Surrogate-model predictions

WB(110) (α-MoB type)–Ba(110) interface by ML-r²SCAN+rVV10 (remark: this method has passed no lab check, and failed one on pairs that react) => reversible work per unit area to separate the interface into two free surfaces 2 J/m2
YPt₂(100) covered by NbIr₃(100) by ML-r²SCAN+rVV10 => work per unit area to separate the interface into two free surfaces 4.58 J/m2